Estimated by a model fitted to DFT

Within ML-estimated HSE06, interstitial Co next to interstitial H in monoclinic HfO2 [P21/c] (remark: shallow levels aren't counted) is found to have a transition level above valence band (+2/0) of 3.68 eV.
Within ML-estimated HSE06, a Ni(i)-Si(C) pair in 4H-SiC (remark: shallow levels aren't counted) is found to have a transition level above valence band (+2/+1) of 0.65 eV.
Within surrogate HSE06, a Se(N)-P(Ga) pair in hexagonal GaN (remark: shallow levels aren't counted) is found to have a transition level above valence band (+3/+1) of 1.96 eV.